Machine-learning estimates, not calculations

* HfO2, interstitial Au atoms with charge +1, monoclinic: ML-predicted HSE06 migration enthalpy 2.41 eV